Estimates, from a fitted model

# ML-estimated characteristic Debye temperature [kelvins]; ML-estimated volume per atom [Å³]; ML-estimated formation enthalpy [eV/atom]
Sn₂Ni₃S₆: 278 17.8 -0.51
Ho₂Te₄SeO₁₄: 273 14.7 -1.84
Li₀.₅₂Al₀.₉Se₂.₄₈: 241 23 -0.94
La3In4Pt3 (space group I-43d): 203 24 -0.89
Sn₄₁Mo₈: 211 24 -0.04
Rb4Mo21Se25: 185 23 -0.70
MgGeCu₂: 331 14.3 -0.16
In₂Cd₆S₁₀: 219 24 -0.73
Ni₁₁Pr₃B₄: 382 12.6 -0.43
Pt₂Sc₅Se: 260 20 -1.16
F₂: 157 15.2 -0.22
CsRh₂Se₂: 176 24 -0.62
Sn₄Cu₄MgNa₆: 255 23 -0.20
Ir₃Zn₂Ce: 262 16.8 -0.52
K₂H₁₀SO₅: 327 10.8 -1.13
PtAg₂Zn: 264 15.6 -0.21